Si₁₃Ni₃₉Rh₄ (P-42m) was studied in ML-r2SCAN, where its shear modulus μ equals 97 GPa.